Estimated by a model fitted to DFT

| compound | functional | remark | work of separation [J m-2] |
|---|---|---|---|
| Im-3m Li(110) on top of Fm-3m SrCl2(110) | ML-r2SCAN+rVV10 | this method failed a lab check: work of separation | 0.46 |
| P-6m2 WC(10-10) on top of Pm-3m YbHg(110) | ML-r2SCAN+rVV10 | - | 2.54 |
| film of Hf(0001) on GaN(10−10) (wurtzite structure) | ML-r2SCAN+rVV10 | this method failed its lab check | 3.12 |
| P-62m Pd2Si(10-10) on top of P6/mmm TaB2(0001) | ML-r2SCAN+rVV10 | - | 4.09 |
| P3112 V6C5(0001) on top of P42/nmc ZrO2(100) | ML-r2SCAN+rVV10 | this method failed a lab check: work of separation | 1.54 |
| Pm-3m BaSnO3(110) on top of Fd-3m Y2Ti2O7(110) | ML-r2SCAN+rVV10 | - | 1.24 |
| film of Sr(001) on Al-terminated Ti2AlN(0001) (211 MAX structure) | ML-r2SCAN+rVV10 | this method has passed no lab check, and failed one on pairs that react | 1.29 |
| P4/mmm TiAlN2(110) [rock salt (100)] on top of F-43m TiNiSn(110) | ML-r2SCAN+rVV10 | this method failed a lab check: work of separation | 1.83 |
| Pm-3m CoGa(111) on top of Im-3m Li(100) | ML-r2SCAN+rVV10 | - | 2.59 |
| I4mm BaSrTi2O6(100) [perovskite (110)] on top of Immm Na2PtO2(001) | ML-r2SCAN+rVV10 | - | 1 |
| Fm-3m Pd(111) on top of I4/mmm Mn2Au(110) | ML-r2SCAN+rVV10 | - | 3.93 |
| P63/mmc Tc(0001) on top of C2/m Hf2Te(001) | ML-r2SCAN+rVV10 | - | 2.5 |
| P63/mmc Lu(0001) on top of P4/mmm TiAlN2(001) [rock salt (100)] | ML-r2SCAN+rVV10 | - | 2.62 |
| P-6m2 WC(11-20) on top of Pm-3m Ti3InN(100) | ML-r2SCAN+rVV10 | - | 4.26 |
| Im-3m Na(111) on top of R-3 CrGeTe3(0001) | ML-r2SCAN+rVV10 | this method failed a lab check: work of separation | 0.63 |
| Cmcm YGe3(010) on P21 HfZrO4(001) [ferroelectric hafnia (100)] | ML-r2SCAN+rVV10 | this method failed a lab check: work of separation | 1.61 |
| Cmcm AgCuS(010) on top of I-42d CuGaTe2(110) | ML-r2SCAN+rVV10 | - | 0.42 |
| film of Sc(0001) on CeO2(110) (fluorite structure) | ML-r2SCAN+rVV10 | this method failed a lab check: a work of adhesion's change between two substrates | 4.03 |
| Fm-3m Cu(111) on top of Pm-3m ZrIr3(110) | ML-r2SCAN+rVV10 | - | 3.89 |
| Fm-3m ZrO2(110) on top of Fd-3m ZnAl2S4(110) | ML-r2SCAN+rVV10 | - | 0.87 |
| Fd-3m LaRu2(110) on top of Pm-3m RuAl(110) | ML-r2SCAN+rVV10 | - | 3.88 |
| I4/mcm Mo2B(001) on top of I-4 ZnAl2Se4(100) | ML-r2SCAN+rVV10 | this method failed a lab check: work of separation | 2.03 |
| Pbam Y4C5(010) on top of Fm-3m BaTe(100) | ML-r2SCAN+rVV10 | this method failed a lab check: work of separation | 0.89 |
| P6/mmm HfB2(11-20) on P63/m Ca5P3O12F(11-20) | ML-r2SCAN+rVV10 | this method failed a lab check: work of separation | 1.38 |